Machine-learning estimates, not calculations

At the ML-r2SCAN+rVV10 level, Y$_{2}$C$_{3}$(110) deposited on TiAl(001) shows a work of separation (WoS) of 2.6 J m-2.

At the ML-r2SCAN+rVV10 level, Ta$_{2}$Ni(110) deposited on Cr(110) shows a work of separation (WoS) of 4.3 J m-2.